Ba8Au2Ga (space group Cm), (010) surface
functional: ML-r²SCAN
WF: 2.32 eV